Estimates, from a fitted model

For each compound: ML-estimated band gap [electron volts]; ML-estimated heat of formation [eV/atom]; ML-estimated Debye temperature [kelvin]; ML-estimated thermal conductivity κ [W/(m K)]
TlBiTe1.8S0.2: 0.16 -0.26 154 0.67
SnAsCS4: 2.32 -0.13 177 1.32
K0.8Cs0.2GdS2: 3.75 -2.13 263 2.12
K0.06Cs0.94N2 [I4/mmm, #139]: 3.60 -0.19 147 1.14
LiCa2Nb3O10: 3.77 -3.02 475 1.60
MgIn2Te2Se2: 1.73 -0.73 179 1.37
In0.53Ga0.47Bi0.04As0.96 [F-43m, #216]: 0.59 -0.31 269 6.2
In8S1.27Te13.73: 0.97 -0.36 159 0.57
Sr2InSbN4: 1.78 -0.50 390 4.66
Fe1.88Cr0.12O3: 2.11 -1.74 578 8.5
Mn0.81Zn0.19TiO3: 2.31 -2.81 558 2.81
In0.26Ga1.74MgS4: 3.40 -1.14 309 2.26
Nb3CuPd2S8: 0.69 -0.88 269 1.51
NbH4Ag3N2F6: 3.10 -1.41 216 0.63
Dy4W6S3O27: 3.62 -2.48 294 1.77
Ba0.8Sr0.2HfO3: 5.46 -3.72 476 4.06